Output of a DFT surrogate for known or invented materials:

According to ML-r2SCAN with HSE06 band edges, a LaRh2/3C-SiC(100) stack (remark: this method failed a lab check) has an electron barrier of 0.70 eV.
At the ML-r2SCAN with HSE06 band edges level, WN on 6H-SiC(000-1) (remark: this method failed a lab check) shows an electron barrier of 1.10 eV.
At the ML-r2SCAN with HSE06 band edges level, a Ta3Sn/GaAs(100) stack (remark: this method failed a lab check) shows an electron barrier of 0.67 eV.
According to ML-r2SCAN with HSE06 band edges, HfGe on ZnS(001) (remark: this method failed a lab check) has an electron barrier of 0.98 eV.
According to ML-r2SCAN with HSE06 band edges, CoGa on GaN(000-1) (remark: this method failed a lab check) has an electron barrier of 0.68 eV.
At the ML-r2SCAN with HSE06 band edges level, TaV2 on AlGaAs2(001) (remark: this method failed a lab check) shows an electron barrier of 0.95 eV.
At the ML-r2SCAN with HSE06 band edges level, a ScGa/GaP(100) stack (remark: this method failed a lab check) shows an electron barrier of 0.91 eV.
At the ML-r2SCAN with HSE06 band edges level, Ni4B3 on Si(110) (remark: this method failed a lab check) shows an electron barrier of 0.52 eV.
At the ML-r2SCAN with HSE06 band edges level, a ScRh3/6H-SiC(000-1) stack (remark: this method failed a lab check) shows an electron barrier of 0.92 eV.
According to ML-r2SCAN with HSE06 band edges, a Mo5Si3/AlP(110) stack (remark: this method failed a lab check) has an electron barrier of 0.67 eV.
According to ML-r2SCAN with HSE06 band edges, a PtZn/3C-SiC(110) stack (remark: this method failed a lab check) has an electron barrier of 0.71 eV.
At the ML-r2SCAN with HSE06 band edges level, a ScPd3/β-Ga2O3(010) stack (remark: this method failed a lab check) shows an electron barrier of 0.27 eV.
According to ML-r2SCAN with HSE06 band edges, a NiGa/GaN(0001) stack (remark: this method failed a lab check) has an electron barrier of 1.20 eV.
At the ML-r2SCAN with HSE06 band edges level, a Zr2Ag/InGaP2(110) stack (remark: this method failed a lab check) shows an electron barrier of 0.81 eV.
At the ML-r2SCAN with HSE06 band edges level, YSn3 on c-BN(001) (remark: this method failed a lab check) shows an electron barrier of 3.46 eV.
According to ML-r2SCAN with HSE06 band edges, a VP4/Si(111) stack, with Mg segregated at the interface (remark: this method failed a lab check) has an electron barrier of 0.36 eV.
At the ML-r2SCAN with HSE06 band edges level, YZn3 on c-BN(110) (remark: this method failed a lab check) shows an electron barrier of 2.55 eV.
At the ML-r2SCAN with HSE06 band edges level, a WB2/β-Ga2O3(100) stack (remark: this method failed a lab check) shows an electron barrier of 0.27 eV.
According to ML-r2SCAN with HSE06 band edges, a Ni2B/CdTe(001) stack (remark: this method failed a lab check) has an electron barrier of 0.49 eV.
At the ML-r2SCAN with HSE06 band edges level, AuPb2 on Ga2AsSb(001) (remark: this method failed a lab check) shows an electron barrier of 0.26 eV.
At the ML-r2SCAN with HSE06 band edges level, a MnSi/InAs(100) stack (remark: this method failed a lab check) shows an electron barrier of -0.43 eV.
At the ML-r2SCAN with HSE06 band edges level, a LaSi/β-Ga2O3(-201) stack (remark: this method failed a lab check) shows an electron barrier of -0.29 eV.
At the ML-r2SCAN with HSE06 band edges level, a Nb3Pt/GaN(10-10) stack (remark: this method failed a lab check) shows an electron barrier of 0.86 eV.
At the ML-r2SCAN with HSE06 band edges level, a CoAl/Ge(111) stack (remark: this method failed a lab check) shows an electron barrier of 0.57 eV.
According to ML-r2SCAN with HSE06 band edges, a PdPb2/GaN(10-10) stack (remark: this method failed a lab check) has an electron barrier of 1.29 eV.
At the ML-r2SCAN with HSE06 band edges level, a ScZn/Ge(100) stack (remark: this method failed a lab check) shows an electron barrier of 0.28 eV.
At the ML-r2SCAN with HSE06 band edges level, a ScRu/diamond(111) stack (remark: this method failed a lab check) shows an electron barrier of 4.21 eV.
According to ML-r2SCAN with HSE06 band edges, ScNiSi on β-Ga2O3(-201) (remark: this method failed a lab check) has an electron barrier of -0.22 eV.
According to ML-r2SCAN with HSE06 band edges, an IrGe/α-Ga2O3(0001) stack (remark: this method failed a lab check) has an electron barrier of 1.23 eV.
At the ML-r2SCAN with HSE06 band edges level, a NbGa3/ZnSe(001) stack (remark: this method failed a lab check) shows an electron barrier of 0.81 eV.
At the ML-r2SCAN with HSE06 band edges level, a ScAl3/4H-SiC(000-1) stack (remark: this method failed a lab check) shows an electron barrier of 2.15 eV.
According to ML-r2SCAN with HSE06 band edges, an Ag3In/ZnO(10-10) stack (remark: this method failed a lab check) has an electron barrier of 0.06 eV.